Estimated by a model fitted to DFT

Formula  Space group  Case  Functional  Remark  Result
beta-gallium(III) oxide  No. 12  complex of Na replacing Ga and Al replacing Ga  estimated HSE06  shallow levels aren't counted  (+/0) level relative to the valence band maximum 0.68 eV
diamond cubic Si  Fd-3m  interstitial Co next to interstitial O  estimated HSE06  shallow levels aren't counted  (+/0) level relative to the valence band maximum 1.11 eV
sapphire (aluminum oxide)  -  complex of Re replacing Al and Ga replacing Al  estimated HSE06  shallow levels aren't counted  (2+/+) level relative to the valence band maximum 2.94 eV
4H-silicon carbide  -  complex of a vacant C site and As replacing C  ML-estimated HSE06  shallow levels aren't counted  (+/0) level relative to the valence band maximum 2.1 eV
wurtzite beryllia  No. 186  complex of Hf replacing Be and Hf replacing Be  ML-predicted HSE06  shallow levels aren't counted  (2+/+) level relative to the valence band maximum 5.98 eV
HfO<sub>2</sub> (hafnia)  No. 29  complex of Se replacing O and Sc replacing Hf  estimated HSE06  shallow levels aren't counted  (7+/5+) level relative to the valence band maximum 0.64 eV